Estimates for ideal, clean interfaces

With surrogate r2SCAN+rVV10, we obtain for SrNb₄O₆(001) (P4/mmm) on a CrN(100) (Fm3̄m) substrate (remark: this method failed a lab check: work of separation) an ideal work of separation of 2.58 J/m².
Calculations on Au(100) (Fm3̄m) on an YPt₂(111) (Fd3̄m) substrate with surrogate r2SCAN+rVV10 yield an ideal work of separation of 3.34 J/m².
Calculations on Cmcm YSi(010) on Pnnm Pd2B(101) with surrogate r2SCAN+rVV10 yield an ideal work of separation of 2.9 J/m².
Calculations on Cu3Au(111) on HfO2(001) (baddeleyite structure) with surrogate r2SCAN+rVV10 (remark: this method failed a lab check: a work of adhesion's change between two substrates) yield an ideal work of separation of 0.91 J/m².